Surrogate-model predictions

[estimated HSE06] HfZrO4 (Pc), S at an O site beside N in place of one O atom, an ordered alloy: fixed-charge binding energy (q = +1) = 1.69 eV